| formula | space group | functional | r2SCAN electronic dielectric constant |
|---|---|---|---|
| CsCoTe2 | P21/c | ML-DFT-r2SCAN | 9.7 |